Machine-learning estimates for known or invented materials.

TaRu on α-Ga2O3(0001); ML-r2SCAN with HSE06 band edges (remark: this method failed a lab check); Schottky barrier to the conduction band 0.43 eV
ZrW2 on InGaAs2(001); ML-r2SCAN with HSE06 band edges (remark: this method failed a lab check); Schottky barrier to the conduction band -0.15 eV
V₃B₂/Si(111) metal-semiconductor junction, with interfacial As; ML-r2SCAN with HSE06 band edges (remark: this method failed a lab check); Schottky barrier to the conduction band 0.45 eV
Y5Ge3 on GaAs(110); ML-r2SCAN with HSE06 band edges (remark: this method failed a lab check); Schottky barrier to the conduction band 0.44 eV
Ru/β-Ga₂O₃(010) metal-semiconductor junction; ML-r2SCAN with HSE06 band edges (remark: this method failed a lab check); Schottky barrier to the conduction band 0.94 eV
CuAl₂/H-terminated diamond(110) metal-semiconductor junction; ML-r2SCAN with HSE06 band edges (remark: this method failed a lab check); Schottky barrier to the conduction band 4.91 eV
ScGa/Si(001) metal-semiconductor junction; ML-r2SCAN with HSE06 band edges (remark: this method failed a lab check); Schottky barrier to the conduction band 0.14 eV
HfNi₂Si₂/c-BN(110) metal-semiconductor junction; ML-r2SCAN with HSE06 band edges (remark: this method failed a lab check); Schottky barrier to the conduction band 2.88 eV
Ru₂B₃/BAs(110) metal-semiconductor junction; ML-r2SCAN with HSE06 band edges (remark: this method failed a lab check); Schottky barrier to the conduction band 1.38 eV
RuGa on Si(110); ML-r2SCAN with HSE06 band edges (remark: this method failed a lab check); Schottky barrier to the conduction band 0.62 eV
Ir2Si on diamond(001); ML-r2SCAN with HSE06 band edges (remark: this method failed a lab check); Schottky barrier to the conduction band 4.72 eV
RuB2 on Ga2AsP(001); ML-r2SCAN with HSE06 band edges (remark: this method failed a lab check); Schottky barrier to the conduction band 1.06 eV
YAg/ZnO(0001) metal-semiconductor junction; ML-r2SCAN with HSE06 band edges (remark: this method failed a lab check); Schottky barrier to the conduction band -0.33 eV
Au₂Bi/α-Ga₂O₃(0001) metal-semiconductor junction; ML-r2SCAN with HSE06 band edges (remark: this method failed a lab check); Schottky barrier to the conduction band 1.62 eV
Y₅Si₃/GaP(110) metal-semiconductor junction; ML-r2SCAN with HSE06 band edges (remark: this method failed a lab check); Schottky barrier to the conduction band 1.06 eV
RhO2 on CdTe(001); ML-r2SCAN with HSE06 band edges (remark: this method failed a lab check); Schottky barrier to the conduction band 0.85 eV